Learned estimates of DFT results for possibly hypothetical materials (not first-principles results)

ML-r²SCAN run on monoclinic Ta2Al3Ni2GeB5 (Pm, No. 6) finished: modulus of the electron spin polarization P(EF) = 3.2 %